Lu2NiO5 [C2/c, no. 15]
functional: ML-r²SCAN
mean linear thermal expansion at 300 K: 6.5 ppm/K

ScPdAg [P4/nmm, no. 129]
functional: ML-r²SCAN
estimated band gap: 0.00 eV

AgBaCo [Pnma]
functional: ML-r²SCAN
estimated band gap: 0.00 eV

lithium indium oxide [R-3m, no. 166], at 300 K
functional: ML-r²SCAN
isotopically pure lattice thermal conductivity: 4.4 W/(m K)

Ca3ErScPd2 [C2/m, no. 12]
functional: ML-r2SCAN+rVV10
shear modulus: 15.8 GPa

SrY2HfTe6 [P-4]
functional: ML-r²SCAN
estimated band gap: 0.92 eV

tetragonal ThOS(001) contacted by B2 YAg(110)
functional: ML-r2SCAN+rVV10 with HSE06 band edges
remark: this method failed a lab check
electron barrier: -0.37 eV

In0.125Ga0.875As0.8125P0.1875/Al0.25Ga0.75As0.8125Sb0.1875 on AlAs0.5625Sb0.4375(110)
functional: ML-HSE06 + spin-orbit coupling
remark: this method failed a lab check
electron barrier from the first layer into the second: 0.31 eV

Al0.125Ga0.875As0.8125P0.1875/In0.6875Al0.0625Ga0.25As0.75P0.25 heterostructure, coherently strained to (001)-oriented InP
functional: ML-HSE06 + spin-orbit coupling
remark: this method failed a lab check
electron barrier from the first layer into the second: -0.31 eV

La2N3H3 [C2/m], temperature: 300
functional: ML-r²SCAN
mean lattice thermal conductivity with one isotope of each element at 300 K by the Boltzmann equation in r2SCAN: 4.0 W/(m K)

BiSb7Te12 [C2/m], Ba on Bi's site, in the growth that favours it most
functional: ML-r2SCAN+rVV10 with HSE06 band edges
remark: further charges may be stable
formation energy with Fermi level in mid gap: 0.73 eV

BaTi0.5Hf0.5O3/BaSn0.5Hf0.5O3 heterostructure, coherently strained to (001)-oriented SrZrO3
functional: an ML model of a dielectric-dependent hybrid + spin-orbit coupling
remark: this method failed a lab check
hole barrier from the first layer into the second: 0.49 eV

Gd3PuGa3Co9Si8 (01-13) surface [P-3m1, no. 164]
functional: ML-r²SCAN
surface energy: 1.65 J/m²

BeSe2 [Pa-3]
functional: ML-r²SCAN
electronic permittivity: 9.9

RbAg7Nb8O24 [R3, no. 146]
functional: ML-r²SCAN
bulk modulus: 127 GPa

Pt2Si on GaAs(001)
functional: ML-r²SCAN
interface energy: 0.86 J/m²